Neither calculated nor measured, every value below is a machine-learned model's estimate of what the named method would find. Some random noise has been added.

In the case of the interface between Al(111) and Hf-ended aluminium diboride-type HfB2(0001) containing 6.7 atoms of Cl per square nanometre (remark: not checked against measurements), the work of separation from estimated r2SCAN is about 0.4 J/m2.
With the estimated HSE06 functional, the binding energy for the nearest-neighbour pair of Si occupying one O site and one vanadium atom in an interstitial position in HfO2 (Pca21) (remark: all defects neutral) works out to 2.6 eV.
For reference, the estimated r2SCAN segregation energy per dopant atom for the Bi_Si substitutional defect at the interface of amorphous Al2Hf2O7 on Si(001) (remark: an idealized interface; a learned potential made the glass) is about -0.3 eV.
In the estimated r2SCAN description of substitutional Mg on the Si site at the buried interface of VN (rock salt)-covered Si(110) (remark: an idealized interface), the segregation energy (minimum dopant energy over interface sites minus its energy within the semiconductor) is -3.0 eV.
Estimated HSE06 association energy (energy released on pairing, with all species neutral) for a single Al interstitial immediately neighbouring Mn on the Mg sublattice in rock-salt MgO: about 4.1 eV.
